Estimates, from a fitted model

Columns: ML-estimated mean atomic volume [Å³/atom]; ML-estimated bulk modulus K [GPa]; ML-estimated formation energy [eV/atom]; ML-estimated Young's modulus E [GPa]; ML-estimated Debye temperature [K]
Mn0.18Fe2.82C | 9.83 181 0.04 209 460
PbZn5Sm2 | 20.7 69 -0.46 103 263
Na1.14Rh0.96Sn0.86O4 | 11.49 126 -1.60 143 429
TmCu3(OH)6Cl3 | 11.61 51 -1.37 62 342
As4C12Se3Cl12O12 | 20.0 8.8 -0.60 13.1 174
AgH3C3SeN2S3 | 15.63 12.3 0.09 16.8 190
AlGaSr2O5 | 13.41 124 -3.05 154 460
PbPdYb | 22.6 78 -0.73 69 162
InKSi2O6 | 12.94 86 -2.74 126 505
Cu2Ge5N14H14 | 9.90 41.1 -0.11 59 404
NaGeBiP2H4O7 | 12.38 35.5 -1.59 49.8 320
MoH5 | 7.13 40.9 0.18 65 423
Ca5Si2WO12 | 13.07 100 -3.20 114 472
K2NaScCl6 | 26.8 21.2 -2.35 29.7 252
Au4SrF14 | 16.02 21.7 -1.60 24.3 160
PrK3F6 | 18.85 34.4 -3.53 41.2 283
Mn4Ga20Co11 | 13.55 139 -0.26 171 387
Zn0.03Cu2.97TeP2Pb3O14 | 13.51 69 -1.58 79 306
SrTeW2O9 | 13.75 63 -2.23 83 291
Ag2ZrBr6 | 28.9 18.0 -1.16 19.8 126
In5Br9O2 | 29.5 17.4 -1.17 21.5 130
AsSeBr (#62) | 27.2 17.4 -0.30 24.7 153
K3Sm2CsTe5 | 40.6 18.8 -1.46 27.4 147
K3InSb2 | 37.7 18.1 -0.50 23.6 168